Crystal & Symmetry & Method & Total infrared intensity [km/mol] \\
\hline
K4BeAs2 & R-3m & ML-r2SCAN+rVV10 and r2SCAN & 1179 \\
CdAl4As4Te & R3m & ML-r2SCAN meta-GGA & 3054 \\